# Surrogate-model predictions for known or invented materials

We ran ML-r²SCAN on CsAg$_{3}$S$_{2}$ in C2/m and found that its Fröhlich α (electrons) is 1.18.

We ran ML-r²SCAN on MgP$_{2}$ in P2$_{1}$/c and found that its Fröhlich α (electrons) is 0.41.

When Ta8O13(SO4)8 in R-3 is calculated with ML-r²SCAN, the Fröhlich α (electrons) is 7.5.

When Y3OSbSe2 in C2/m is calculated with ML-r²SCAN, the Fröhlich α (electrons) is 1.28.

We ran ML-r²SCAN on Na$_{2}$ZrF$_{6}$ in P$\bar{3}$m1 and found that its Fröhlich α (electrons) is 16.6.

We ran ML-r²SCAN on Li$_{4}$In$_{3}$CoSi$_{2}$S$_{12}$ in Cc and found that its Fröhlich α (electrons) is 3.48.

When TlAsO$_{3}$ in P$\bar{3}$1c is calculated with ML-r2SCAN+rVV10 and r2SCAN, the Fröhlich α (electrons) is 3.25.

We ran ML-r²SCAN on BaMoO$_{4}$ in Pbcn and found that its Fröhlich α (electrons) is 8.6.

We ran ML-r²SCAN on Sr$_{3}$Ti$_{5}$O$_{12}$ in C2/c and found that its Fröhlich α (electrons) is 4.3.

When Ca4Ti2Cu2GeN8 in Ibam is calculated with ML-r²SCAN, the Fröhlich α (electrons) is 1.76.

We ran ML-r2SCAN+rVV10 and r2SCAN on Ac$_{3}$As$_{2}$P in P$\bar{6}$2m and found that its Fröhlich α (electrons) is 0.54.

We ran ML-r²SCAN on HgBeS2 in Cm and found that its Fröhlich α (electrons) is 0.85.

When Ge$_{3}$IrSe$_{5}$S$_{2}$ in P$\bar{3}$1m is calculated with ML-r2SCAN+rVV10 and r2SCAN, the Fröhlich α (electrons) is 0.224.

We ran ML-r²SCAN on K$_{2}$VO$_{2}$(AsO$_{4}$) in P$\bar{3}$m1 and found that its Fröhlich α (electrons) is 12.5.

We ran ML-r2SCAN+rVV10 and r2SCAN on ZnGa2S3Se in P1 and found that its Fröhlich α (electrons) is 0.54.

We ran ML-r²SCAN on minrecordite (CaZn(CO$_{3}$)$_{2}$) and found that its Fröhlich α (electrons) is 4.2.